Surrogate-model predictions

Formula	System	Method	Result
SiGe, ordered as zinc blende (the real alloy is random)	one C atom in place of a host Si atom and a single S atom replacing Si side by side	surrogate HSE06	binding energy of the neutral pair 0.24 eV
diamond cubic Si	nitrogen in place of one silicon atom next to sodium at a silicon site	surrogate HSE06	defect-pair binding energy for N_Si(+1) + Na_Si(0) → N_Si–Na_Si(+1) 2.1 eV